Estimates, from a fitted model

For each compound: ML-estimated fundamental gap [electron volts]; ML-estimated linear thermal expansion coefficient [10⁻⁶ K⁻¹]; ML-estimated static dielectric constant; ML-estimated Youngs modulus [GPa]
Cs2Hg3(GeS4)2 | 2.80 18.8 12 29.4
CuGa0.6In0.4Se2 | 1.32 9.2 11 69
Ga2Mn0.15Se4Zn0.85 | 2.41 9.1 10 64
BiSbSSe2 | 0.71 15.8 110 47.2
ScSe2TeS2Cl5 | 2.11 25.5 8 20.3
Ba2SiS2Se2 | 3.38 15.9 12 44.1
Al0.6VGa0.4S2O8 | 2.84 14.1 7.2 69
BHf6I12 | 1.04 20.0 9 36.7
MgO0.96Li0.04 | 7.74 11.9 10 288
Sb1.98As0.02S3 | 1.72 19.5 80 38.1
Gd2Hf2S2O5 [#139] | 3.37 7.1 21 175
RbNd2CuSe4 | 1.59 15.6 13 61
Zn0.08Hg0.92Te | 0.14 5.5 20 38.5
Zn0.82Cu0.18O | 2.78 5.5 9 109
Al2Ge0.02Si0.98O5 | 8.95 7.6 7.1 255
LaZn0.03In0.97O3 | 4.16 9.9 23 161
LiHoO2 | 6.10 11.8 13 143
HfSbI [#12] | 0.46 16.2 16 42.9
MgGeP2 [#122] | 2.08 4.3 11 87
Ba(CrSe2)2 | 1.08 11.5 13 66
Fe0.8Cu0.2Cl3 [#148] | 1.97 22.5 6.3 23.9
SrB4Se7 | 2.89 12.3 11 60
Li9CrBi5I2O20 | 2.55 20.7 16 61
CoI0.1Cl1.9 | 3.83 20.8 5.3 28.5
AlS0.52Te0.48 | 2.09 13.6 12 57
KAs2I3O13 | 3.90 22.8 10 52
Cs0.9Rb0.1CoCl3 | 3.43 28.4 6.1 22.9
Li2S0.75O0.25 | 4.52 24.2 8 89
Rb2AgBi0.25Sb0.75Br6 | 2.10 26.1 13 21.5
Rb3Na(TeO4)2 | 3.81 27.4 8 55
RuSi0.6Ge0.4 [P213] | 0.23 8.8 49 250
CuSc(PSe3)2 | 1.52 12.8 11 40.7